compound; theory; remark; energy of formation [eV/atom]
amorphous As36Sb13S51; ML-r²SCAN+D3; a learned potential made the glass; -0.08